All values below are estimates from a machine-learned model of what the named method would give, not calculations or measurements. Some random noise has been added.

For a system consisting of Si on O's site next to Zr on Zn's site in wurtzite ZnO (P63mc), the ML-estimated HSE06 hybrid DFT complex binding energy for neutral defects (positive means attraction) is about 0.9 eV.
In ML-estimated r2SCAN meta-GGA, the solute segregation energy (energy with the dopant at its preferred interface site less that with it in the semiconductor) associated with one Sb atom in place of a host Si atom at the interface of Pt₇Cu on Si(110) (remark: an idealized interface) is -0.8 eV.
[ML-estimated r2SCAN meta-GGA] The interfacial work of separation for the interface between Hf(0001) and Pd₂Si(112̄1) containing 2.8e14 atoms/cm² of Al (remark: not checked against measurements) is 3.1 J/m².
For a system consisting of the W interstitial where Sc meets Si(001) (remark: an idealized interface), the ML-estimated r2SCAN meta-GGA interfacial dopant segregation energy is -1.9 eV.
With ML-estimated r2SCAN meta-GGA, the segregation energy (dopant energy at the best interface site minus that inside the semiconductor) for one Pd atom in an interstitial position sitting between the Er (hcp) film and the Si(110) surface (remark: an idealized interface) is about -2.15 eV.
The ML-estimated r²SCAN+rVV10 value of the interfacial work of separation (both surfaces relaxed, impurity retained by the one that binds it more strongly) for Cr(110) deposited over N at an areal density of 10.1 nm^-2 on baddeleyite-type ZrO₂(111) (remark: this method failed a lab check: a work of adhesion's change between two substrates) is 1.1 J/m².
The ML-estimated HSE06 hybrid DFT prediction for the binding energy E_b for neutral pair from neutral constituents (energy released on pairing) of the Na–Re complex (Na(Si)–Re(Si)) in elemental silicon-I is 1.58 eV.
For the work of separation (relaxed separated slabs minus the joined interface, per unit area, with the impurity on its preferred side) of an overlayer of Bi(0001) on PtSi(111) with an amount of H equivalent to 1.43 ML at the buried interface (remark: not checked against measurements), ML-estimated r2SCAN meta-GGA yields about 0.22 J/m².
